These calculated values have been blurred a little, so none is exact

Carbon migration by the vacancy mechanism in Al2O3 in R-3c (corundum, on O's site, paired with a vacancy of O, charge 0) was studied in approximate r2SCAN, where its energy barrier for diffusion (excluding formation) (in all three dimensions) equals 2.94 eV.